Assume the ML-estimated highest phonon frequency of Bi₃Ta₅ is 219 cm⁻¹.

Assume the ML-estimated highest phonon frequency of SnCrTe₃ is 234 cm⁻¹.

Assume the ML-estimated highest phonon frequency of FeLiK₂O₃ is 877 cm⁻¹.

Assume the ML-estimated highest phonon frequency of Br₂S₄ is 508 cm⁻¹.